# ML estimates

ML-DFT-HSE06 run on Ba3Dy4In2O12 (R3, rhombohedral) finished: static dielectric constant = 22.0
ML-r²SCAN and HSE06 run on SrZnIrO5 (C2/c) finished: static dielectric constant = 24.2
ML-DFT-r2SCAN run on LaSnF7 (P21) finished: static dielectric constant = 6.7
ML-r²SCAN and PBEsol+U run on Ra6Zn2HgTe4Se8 (P1, triclinic) finished: static dielectric constant = 16.4
ML-r²SCAN and r²SCAN+rVV10 run on beryllium oxide (P3_221, trigonal) finished: static dielectric constant = 6.7
ML-r²SCAN and r²SCAN+rVV10 run on InGa2Sb3 (Cc, monoclinic) finished: static dielectric constant = 17.2
ML-DFT-r2SCAN run on Rb2NiSe3 (C2/m, monoclinic) finished: static dielectric constant = 9.4
ML-r²SCAN+U, with HSE06's ε∞ run on Ra2BaNiO4 (P4/nmm, tetragonal) finished: static dielectric constant = 32.4
ML-r²SCANh run on trirubidium hydrogen diselenate (C2/c, monoclinic) finished: static dielectric constant = 6.50
ML-DFT-r2SCAN run on BeP2 (I41/a) finished: static dielectric constant = 9.1
ML-DFT-r2SCAN run on LuMoO3 (P6_3/m, hexagonal) finished: static dielectric constant = 14.0
ML-DFT-HSE06 run on Zn4Cr3Al5O16 (R32) finished: static dielectric constant = 9.5